Rough figures, taken from calculations and perturbed at random

| Formula | Space group | System | Method | Remark | Result |
|---|---|---|---|---|---|
| cubic Sc2O3 | Ia-3 | pair made of a missing O atom and a Si substitutional on Sc | approximate HSE06 | - | (1+/1-) CTL above the VBM 4.56 eV |
| 2H-MoS2 | - | pair made of a missing Mo atom and a Ta substitutional on Mo | approximate HSE06 | - | (0/1-) CTL above the VBM -0.3 eV |
| monoclinic ordered Hf0.5Zr0.5O2 | Pc | pair made of an Y substitutional on Zr and a Ta substitutional on Hf, an ordered alloy | approximate HSE06 | some electrons of Ta_Hf–Y_Zr(-4) may be the host's own; some electrons of Ta_Hf–Y_Zr(-5) may be the host's own; Ta_Hf–Y_Zr(-5) may not be converged | (4-/5-) CTL above the VBM 5.51 eV |
| sinoite (Si2N2O) | - | missing O atom | approximate HSE06 | - | (2+/0) CTL above the VBM 1.26 eV |
| monoclinic ZrO2 | P21/c | Sc on Zr's site next to a vacancy of O | approximate HSE06 | at or just beyond a band edge in HSE06 | (1-/2-) CTL above the VBM 5.63 eV |
| beta-Si3N4 | P6_3/m | pair made of a missing N atom and antisite Si on the N sublattice | approximate HSE06 | - | (3+/2+) CTL above the VBM -0.18 eV |
| α-Al2O3 | - | pair made of a La substitutional on Al and a Ca substitutional on Al | approximate HSE06 | - | (0/1-) CTL above the VBM 1.16 eV |
| zinc-blende Si0.5Ge0.5 | - | pair made of a B substitutional on Si and a B substitutional on Ge, an ordered alloy | approximate HSE06 | at or just beyond a band edge in HSE06 | (0/2-) CTL above the VBM -0.08 eV |
| ZB GaAs | - | pair made of a N substitutional on As and a B substitutional on Ga | approximate HSE06 | B_Ga–N_As(-2) has rearranged away from the named sites | (0/2-) CTL above the VBM 0.41 eV |
| zinc-blende GaSb | - | missing Ga atom | approximate HSE06 | - | (1-/2-) CTL above the VBM 0.5 eV |
| monoclinic HfO2 | P21/c | Ta on Hf's site next to interstitial H | approximate HSE06 | - | (0/1-) CTL above the VBM 5.04 eV |
| 4H-SiC | - | pair made of a Be substitutional on Si and an Al substitutional on Si | approximate HSE06 | Al_Si–Be_Si(+1) may not be converged; at or just beyond a band edge in HSE06 | (1+/0) CTL above the VBM 0.57 eV |
| Ge-I | - | pair made of substitutional S and substitutional In | approximate HSE06 | - | (1+/0) CTL above the VBM 0.96 eV |
| wurtzite GaN | P63mc | Al on Ga's site next to Ca on Ga's site | approximate HSE06 | - | (1+/0) CTL above the VBM 0.22 eV |
| beta-Ga2O3 | C2/m | pair made of a missing Ga atom and a Zn substitutional on Ga | approximate HSE06 | Zn_Ga–v_Ga(-3) may not be converged; Zn_Ga–v_Ga can rearrange into a lower defect | (0/3-) CTL above the VBM 2.13 eV |
| 2H-WSe2 | P63/mmc | vacancy of Se next to a vacancy of Se | approximate HSE06 | - | (0/1-) CTL above the VBM 0.9 eV |
| cubic CaF2 | Fm-3m | Y substitutional on Ca | approximate HSE06 | the host may rearrange around Y_Ca(-1) | (1+/1-) CTL above the VBM 9.14 eV |
| cubic Y2O3 | Ia-3 | pair made of a missing O atom and a Hf substitutional on Y | approximate HSE06 | - | (2+/1+) CTL above the VBM 3.54 eV |
| hafnon (HfSiO4) | - | pair made of a N substitutional on O and an Al substitutional on Si | approximate HSE06 | - | (1-/2-) CTL above the VBM 3.17 eV |
| c-BN | - | pair made of a Mg substitutional on B and a Be substitutional on B | approximate HSE06 | - | (0/1-) CTL above the VBM 0.7 eV |
| monoclinic ZnGaInO4 | P2/m | pair made of antisite Zn on the Ga sublattice and a W substitutional on In, an ordered alloy | approximate HSE06 | - | (2+/1+) CTL above the VBM 2.66 eV |
| diamond cubic Si | - | pair made of the F interstitial and substitutional Pt | approximate HSE06 | - | (0/1-) CTL above the VBM 0.77 eV |
| alpha-quartz SiO2 | - | pair made of the Cu interstitial and a Ge substitutional on Si | approximate HSE06 | the host may rearrange around Ge_Si–Cu_i(-1) | (1+/1-) CTL above the VBM 4.64 eV |
| anatase TiO2 | I41/amd | vacancy of O next to a vacancy of Ti | approximate HSE06 | the host may rearrange around v_O–v_Ti(+2); a lower state of v_O–v_Ti(+2) may be missing; the host may rearrange around v_O–v_Ti(+1) | (2+/1+) CTL above the VBM 1.49 eV |
| cubic In2O3 | - | pair made of a Ti substitutional on In and a N substitutional on O | approximate HSE06 | - | (3+/2+) CTL above the VBM 1.27 eV |
| tetragonal ZrSiO4 | I4_1/amd | Al substitutional on Si | approximate HSE06 | - | (0/1-) CTL above the VBM 0.68 eV |
| A-type La2O3 | - | pair made of a missing O atom and a Hf substitutional on La | approximate HSE06 | - | (1+/2-) CTL above the VBM 4.48 eV |